crystal & symmetry & system & theory & remark & result \\
\hline
Bi$_5$N$_6$O$_4$ & #15 & (110) slab, from the bulk band edges & ML-DFT-r2SCAN & - & ionisation energy 4.30 eV \\
BeTiN & #71 & - & ML-DFT-r2SCAN & - & electron-phonon resistivity at 300 K 20.2 μΩ cm \\
a-Sc$_{0.7}$B$_{0.3}$O$_{0.91}$N$_{0.39}$ on InAs & - & - & ML-r2SCAN with hybrid band edges & a learned potential made the glass; this method failed a lab check & conduction band lineup (Sc$_{0.7}$B$_{0.3}$O$_{0.91}$N$_{0.39}$ measured from InAs) 3.22 eV \\
CaH2 & Pnma & Li on Ca's site & ML-DFT-HSE06 & further charges may be stable & acceptor ionization energy (0/−1) 1.01 eV \\